Estimates for ideal, clean interfaces

RuB2(110) deposited on CoSn2(100); ML-r2SCAN+rVV10; separation work 1.81 J/m²
SiO2(001) [P41212] deposited on SrO(100); ML-r2SCAN+rVV10; separation work 2.59 J/m²